## silver protactinium vanadium sulfide AgPaVS4 (Imma)
ML-r2SCAN+rVV10 results
enthalpy of formation: -1.30 eV atom⁻¹